ML-DFT-r2SCAN gives TlCaSBr [R3m, no. 160] a r2SCAN E_g w/o SOC of 2.93 eV. ML-DFT-r2SCAN gives Rb₂CdBr₄ [P2₁/c, no. 14] a r2SCAN E_g w/o SOC of 3.82 eV. ML-DFT-r2SCAN gives FrCsGeS₂O [P2₁/m, no. 11] a r2SCAN E_g w/o SOC of 3.38 eV. ML-DFT-r2SCAN gives Ba₂Ag₂HfSe₅ [C2/m, no. 12] a r2SCAN E_g w/o SOC of 0.51 eV.